Estimates, from a fitted model

ML-estimated bulk modulus K [GPa]
BaZn(CF3)2, 38.7
Zn2CO4, 101
Y2ZnO4, 136
Zr3Si0.48Ge0.52C2, 165
B0.2N1.8H3O2, 11.7
Co7Ge3, 189
Te3N2O14 (No. 9), 31.6
Zr3H3Au (No. 223), 129
Lu2SeS2, 63
Nd5Pd2O12, 149
AlS6, 11.2
BaH4SO6, 33.7
InNbHfC, 166
P12Yb, 36.3
LuKO2, 91
SrP2RuO8, 70
Sn2Fe2S7, 40.3
MnSrI9 (No. 194), 11.0
LaOs1.9Fe0.1Al9.74, 112
SnGeO4, 223
SrMg2Bi2, 36.5
YIO, 37.8
Cs4MnBr6, 14.0
SrSF6, 33.9
Ir0.7Os0.3 (P63/mmc), 371
ZrC0.297S0.693, 161
Fe4As2O9, 105
Cr2Al20Y, 95
Pd0.98Co0.02, 194
SrCrGe4O10, 94
Cu2SiNi, 161
Ag2Cr4Se2O11, 98